Estimates, from a fitted model

# ML-estimated lattice parameter a [Angstrom]; ML-estimated bulk modulus [GPa]; ML-estimated melting temperature [K]; ML-estimated enthalpy of formation ΔH_f [eV per atom]; ML-estimated Debye characteristic temperature [K]
rhombohedral Zr0.6Sn0.4ClO0.43 [R-3m, no. 166] 5.186 41.8 1045 -2.12 230
tetragonal MnGdAsS [P4/nmm, no. 129] 4.143 60 1653 -1.41 251
Ni7N3 [P6322] 5.069 206 1298 0.02 420
SnW3 [Pm-3n] 5.155 261 2384 0.18 350
DyZnPb [P63mc] 4.513 65 1469 -0.50 236
Sr2NiO2Ag2S2 [I4/mmm] 3.981 66 1507 -1.51 239
cubic FeCrCuNiCo [Fm-3m, no. 225] 3.412 149 1305 -0.01 396
hexagonal MoMn6Sb6 [P6/mmm, no. 191] 5.516 50 1193 -0.19 262
hexagonal Bi2Hf [P63/mmc, no. 194] 4.589 77 1308 -0.32 182
BiCrPd [F-43m] 6.97 89 1083 -0.21 180
cubic Zn0.08Cd0.92Te [F-43m, no. 216] 6.79 41.9 1273 -0.51 164
cubic MnCo0.05Cu1.95Si [Fm-3m, no. 225] 6.305 128 1189 -0.16 344
cubic Yb0.9Mg0.1 [Im-3m, no. 229] 8.58 19.4 999 -0.07 125
tetragonal PtGaBa [I4/mmm, no. 139] 6.33 61 1340 -0.81 163
Fe5B2Sb [I4/mcm] 6.096 163 1562 -0.17 440
cubic Mg0.99Eu0.01Se [Fm-3m, no. 225] 5.534 63 1905 -1.53 364
tetragonal NbLiH6 [P-4c2, no. 116] 5.928 36.5 659 -0.11 463
tetragonal In2Fe0.31Co0.69O4 [P42/mbc, no. 135] 7.65 172 1893 -1.74 410
rhombohedral AgSr2Ba2F9 [R-3m, no. 166] 6.35 64 1288 -3.72 301
hexagonal B2Mo0.8W0.2 [P63/mmc, no. 194] 2.993 301 2433 -0.40 722
hexagonal ErFeLa3Se7 [P63, no. 173] 11.00 59 1620 -1.89 218
Na3LaFe3P3O15 [P63/m] 9.02 100 1349 -2.47 506
Sm6RuSb2 [P-62m] 8.37 59 1571 -0.75 205
cubic Tl2SeI6 [Fm-3m, no. 225] 9.71 17.4 575 -0.27 105